Estimates, from a fitted model

# ML-estimated polycrystalline bulk modulus [gigapascals]; ML-estimated volume per atom [Å³]; ML-estimated thermal conductivity λ [W m⁻¹ K⁻¹]
Sr$_{3}$Cr$_{2}$(SiO$_{4}$)$_{3}$: 146 11.79 3.70
I$_{0.25}$Br$_{0.75}$O$_{2}$: 20.7 16.70 1.75
Ta$_{0.56}$W$_{0.44}$B: 333 10.68 46.2
CrSeBr: 19.3 23.5 3.70
CaFeN: 91 15.09 6.9
Ga$_{4}$SiC$_{4}$: 155 12.40 9.6
AlB$_{0.95}$In$_{0.05}$Mo: 226 11.88 29.6
titanium(IV) nitride (Ti$_{3}$N$_{4}$): 252 9.56 7.1
Mo$_{3}$Sb: 213 16.59 20.1
La10S14O: 76 24.3 1.49
Ta$_{2}$Mn$_{5}$Cr$_{2}$O$_{13}$: 177 10.95 2.75
BiPbBr$_{0.9}$N$_{0.1}$O$_{2}$: 47.9 20.3 0.67
Tl$_{2}$FeF$_{4}$: 39.5 17.47 1.02
HoInCu$_{2}$Ni$_{2}$: 119 15.21 26.6
CsNa3CdBr6: 14.4 31.8 0.414
Ta$_{8}$As$_{0.75}$P$_{0.25}$: 210 17.60 7.2
K$_{2}$SeF$_{6}$: 20.7 16.09 1.00
EuFePO0.95F0.05: 84 16.35 3.74
GaMo$_{2}$H$_{4}$NO$_{8}$ (Pnma, orthorhombic): 42.9 11.51 1.98
ordered Na$_{0.5}$K$_{1.5}$RhO$_{3}$ (C2/m, monoclinic): 58 14.89 2.14
SrTmO$_{2}$Cl (I4/mmm, tetragonal): 81 18.00 3.31
CeAl$_{2}$Pt$_{5}$: 169 16.49 16.5
Al$_{3}$Fe$_{5}$: 137 12.43 19.4
PH$_{4}$As$_{4}$O$_{6}$I: 19.0 15.79 1.56
SrCr$_{2}$Bi$_{2}$: 44.5 26.0 12.4
LiAlSi$_{3}$O$_{8}$ (P$\bar{1}$, triclinic): 73 12.35 2.97
Ti2BSe: 148 14.15 24.5
Hg$_{5}$Cu$_{2}$Cl$_{4}$O$_{5}$: 47.6 18.25 1.51
Ni$_{4}$Sb$_{11.13}$Sn$_{0.87}$: 89 22.4 17.4
clinopyroxene CaFe(GeO$_{3}$)$_{2}$: 110 12.07 3.70
SrSi$_{3}$Ni$_{4}$O$_{11}$: 155 10.53 4.08
PrAl3H12: 31.0 10.79 4.31